Estimated by a model fitted to DFT

{"compound": "bulk 2H-MoS2", "system": "Se_S-Cr_i pair", "method": "surrogate HSE06", "remark": "shallow levels aren't counted", "charge transition level (+2/+1) below the conduction band minimum [eV]": 0.71}
{"compound": "monoclinic HfO2", "system": "O_Hf-Si_Hf pair", "method": "surrogate HSE06", "stabilization energy of the pair in O_Hf(+2) + Si_Hf(0) → O_Hf–Si_Hf(+2) [eV]": 1.34}
{"compound": "α-quartz SiO2", "system": "nearest-neighbor pair of interstitial Cu and a V_O vacancy", "method": "estimated HSE06", "remark": "shallow levels aren't counted", "energy of the 0/-1 transition above the valence band top [eV]": 6.13}
{"compound": "β-Ga2O3", "space_group": "C2/m", "system": "complex of a single Ga vacancy and a single Na atom replacing Ga at nearest-neighbour separation", "method": "estimated HSE06", "binding energy in the neutral charge state [eV]": 2.35}
{"compound": "Al2O3", "space_group": "R-3c", "system": "W_i^0, corundum", "method": "estimated r2SCAN", "migration enthalpy [eV]": 2.38}
{"compound": "wurtzite GaN", "system": "As on Ga's site next to Ca on Ga's site", "method": "ML-estimated HSE06", "binding energy, neutral complex from neutral partners [eV]": 2.73}
{"compound": "Hf0.5Zr0.5O2 in hafnia's polar orthorhombic form, with Hf and Zr in alternate (001) planes", "system": "K at a site normally held by Zr paired with a single Ca atom replacing Hf at nearest-neighbour distance", "method": "ML-predicted HSE06", "binding energy (positive if they attract) (Ca_Hf(0) + K_Zr(0) → Ca_Hf–K_Zr(0)) [eV]": 1.21}
{"compound": "4H-SiC", "system": "substitutional Ga on the Si sublattice beside Ag replacing a Si atom", "method": "ML-HSE06", "reaction energy gain for Ag_Si(+1) + Ga_Si(0) → Ag_Si–Ga_Si(+1) [eV]": 0.26}
{"compound": "rutile TiO2", "system": "Ga_Ti-C_i complex", "method": "ML-HSE06", "binding energy (positive if they attract) (between neutral defects) [eV]": 2.8}
{"compound": "rock-salt MgO", "system": "Ag on Mg's site next to S on O's site", "method": "ML-HSE06", "pair binding energy at total charge 0 [eV]": 0.68}
{"compound": "crystalline InGaZnO4, with Ga and Zn ordered in rows", "system": "nearest-neighbour configuration of substitutional Ag on the Ga site and Y occupying one In site", "method": "estimated HSE06", "stabilization energy of the pair in Ag_Ga(0) + Y_In(0) → Ag_Ga–Y_In(0) [eV]": 0.12}
{"compound": "germanium", "system": "Cr_i-Li_i complex", "method": "ML-predicted HSE06", "pair binding energy at total charge +2 [eV]": 0.02}
{"compound": "monoclinic ZrO2", "space_group": "P21/c", "system": "K_Zr substitutional defect next to Te on the O sublattice", "method": "estimated HSE06", "binding energy at E_F = the host's own trapped hole's level [eV]": 1.06}
{"compound": "A-type La2O3", "system": "nearest-neighbour configuration of substitutional Al on the La site and substitutional Lu on the La site", "method": "surrogate HSE06", "binding energy (attraction positive) for Al_La(0) + Lu_La(0) → Al_La–Lu_La(0) [eV]": 0.14}
{"compound": "HfSiO4", "space_group": "I41/amd", "system": "P(O) diffusing via V(O) with charge -1, zircon-type", "method": "ML-estimated HSE06", "rate-limiting migration barrier [eV]": 4.19}
{"compound": "zinc-blende AlAs", "system": "N at an As site paired with substitutional Te on the As sublattice", "method": "ML-HSE06", "remark": "shallow levels aren't counted", "E_C − ε(+1/-1) [eV]": 0}